According to ML-HSE, amorphous As15Te18Se67 (remark: a learned potential made the glass) has a predicted Eg excluding tail states of 1.79 eV.
At the ML-HSE level, amorphous Sc0.38Si0.29Al0.25La0.08O1.388N0.172 (remark: a learned potential made the glass) shows a predicted Eg including tail states of 4.64 eV.
According to ML-r²SCAN+D3, amorphous Ge22Sb20Si5Ga53 (remark: a learned potential made the glass) has a predicted Eg excluding tail states of 1.41 eV.
According to ML-HSE, amorphous As6S94 (remark: a learned potential made the glass) has a predicted Eg excluding tail states of 3.25 eV.
At the ML-r²SCAN level, amorphous Si44Sr37Mg19 oxide (remark: a learned potential made the glass) shows a predicted Eg including tail states of 4.23 eV.
At the ML-HSE level, amorphous 86.8SiO2·9.9Al2O3·3.3SrO (remark: a learned potential made the glass) shows a predicted Eg including tail states of 5.95 eV.
According to ML-HSE, amorphous Si47Sr39La14 oxide (remark: a learned potential made the glass) has a predicted Eg including tail states of 5.42 eV.
At the ML-r²SCAN+D3 level, amorphous Ga22Sb5Se28S45 (remark: a learned potential made the glass) shows a predicted Eg excluding tail states of 1.33 eV.
According to ML-HSE, amorphous Ga93Mg7 oxide (remark: a learned potential made the glass) has a predicted Eg including tail states of 4.08 eV.
At the ML-HSE level, amorphous Si0.48La0.35Sc0.17O0.963N0.518 (remark: a learned potential made the glass) shows a predicted Eg including tail states of 4.12 eV.
According to ML-HSE, amorphous Si19As21S60 (remark: a learned potential made the glass) has a predicted Eg excluding tail states of 3.14 eV.
According to ML-r²SCAN+D3, amorphous Ge42Sb20Te16Se22 (remark: a learned potential made the glass) has a predicted Eg excluding tail states of 1.07 eV.